ML-r²SCAN gives Ba4La10ZnInSn8 [P21/c] a predicted E_gap of 0.00 eV.

ML-r²SCAN predicts that InZnPd2 [Fm-3m, No. 225] has a predicted E_gap of 0.00 eV.

an ML model of a dielectric-dependent hybrid+SOC gives the junction between β-Al0.75In0.5Ga0.75O3 and β-Al0.25Ga1.75O3, coherently strained to (010)-oriented β-Al0.5In0.5GaO3 (remark: this method failed a lab check) an electron barrier from β-Al0.75In0.5Ga0.75O3 into β-Al0.25Ga1.75O3 of 0.14 eV.

ML-r²SCAN predicts that Ru4MgSc3 [R-3m, No. 166] has a G of 57 GPa.

ML-r²SCAN predicts that Tl2Si2Te7 [C2] has an ε_∞ (r2SCAN) of 11.2.

an ML model of the study of adsorption in HSE06+D4 (starting from r2SCAN's structures) gives ZnPd2SiI3S (010) [Pc, No. 7] an energy of adsorption of carbon from D4-corrected HSE06 of 4.62 eV.

ML-r2SCAN+rVV10 predicts that amorphous Y62Si26Cu12 oxide (remark: a learned potential made the glass) has a Young modulus of 102 GPa.

ML-r2SCAN+rVV10 with HSE06 band edges predicts that the Mo(100)/monolayer SnO junction (remark: this method failed a lab check) has an electron injection barrier of 2.01 eV.

ML-HSE06+SOC predicts that the junction between In0.75Ga0.25As and In0.625Al0.125Ga0.25As, coherently strained to (001)-oriented InP (remark: this method failed a lab check) has a hole barrier from In0.75Ga0.25As into In0.625Al0.125Ga0.25As of 0.11 eV.

ML-HSE predicts that amorphous Si88La12 oxynitride with 27% N (remark: a learned potential made the glass) has a predicted E_g (with band tails) of 4.57 eV.

ML-r2SCAN+rVV10 with HSE06 band edges predicts that Sn on Th's site in ThSnSe3 [Cmcm] (in the growth that favours it most) (remark: further charges may be stable) has an energy of defect formation with the Fermi level at the gap centre of 0.24 eV.

ML-r2SCAN+rVV10 predicts that ordered Mg0.5Cd0.5Te0.5Se0.5 (01-12) [R3m, No. 160] has an ionisation energy of 5.66 eV.

ML-r²SCAN predicts that GaPtCu2 [Pmmn, No. 59] has an unscreened plasma frequency of 6.78 eV.

ML-r2SCAN+rVV10 predicts that Pbcm CaNb2O4(010) on R-3m GeSb2Te4(0001) (remark: this method failed a lab check) has a work of separation per unit area of 0.90 J/m².

ML-r2SCAN+rVV10 gives the Ta2Se/monolayer Bi2Te3 junction an unrelaxed W_sep of 0.30 J/m².

ML-r²SCAN predicts that crystalline Nb3TaN4 deposited on HfO2 (remark: a learned potential made the glass; this method failed a lab check) has a Φ_m,eff of 3.96 eV.

ML-HSE predicts that BeCdTe2 (112) [P-4m2, No. 115] (from the bulk band edges) has an ionisation energy of 5.51 eV.

ML-r2SCAN+U predicts that MoV2O7 (001) [P21, No. 4] has an ionisation energy of 6.72 eV.

ML-r²SCAN gives SrI2·H2O [Pnma, No. 62] a predicted E_gap of 4.34 eV.

ML-r²SCAN predicts that Ta3ScB8 [Cm, No. 8] has an unscreened plasma frequency of 5.57 eV.

ML-r2SCAN+rVV10 with HSE06 band edges gives the Mg(0001)/monolayer SnSe junction (remark: this method failed a lab check) an electron injection barrier of 0.47 eV.

ML-r2SCAN with HSE06 band edges gives CuSe2 on AlGaAs2(001) (remark: this method failed a lab check) an electron injection barrier of 1.07 eV.

ML-r2SCAN+rVV10 with HSE06 band edges predicts that a cubic ScAl3(110)/tetragonal AgTaF6(102) stack (remark: this method failed a lab check) has an electron injection barrier of 1.76 eV.

ML-r2SCAN with HSE06's shift predicts that amorphous Y35Zr29B20Ti16 oxide (remark: a learned potential made the glass; this method failed a lab check) has a predicted E_Tauc of 4.52 eV.